Compound	Symmetry	Theory	Remark	ω_max(Γ) [cm-1]
Zr2MnGa8	P4/mmm	ML-r²SCAN	without LO-TO splitting	261
Rb2KAl3Cl12	Pm	ML-r²SCAN	without LO-TO splitting	535
RaGeO3	Pmm2	ML-r²SCAN	without LO-TO splitting	828
BiTeI	R3m	ML-HSE06+D3	without LO-TO splitting	157
Ca3ZnCu2Au7	P-31m	ML-r²SCAN	without LO-TO splitting	217
RbCr5S8	C2/m	ML-r²SCAN	without LO-TO splitting	380
DySBr	Pmmn	ML-r²SCAN+rVV10	without LO-TO splitting	305
PtAg	I-4m2	ML-r²SCAN	without LO-TO splitting	192
BaPbFe2S6	Pmn21	ML-HSEsol	without LO-TO splitting	425
LiAlS2	I-42d	ML-r²SCANh	without LO-TO splitting	460
NbAl2Ru	P4/mmm	ML-r²SCAN	without LO-TO splitting	361
thortveitite-type Cd2V2O7	-	ML-r²SCAN+U	without LO-TO splitting	950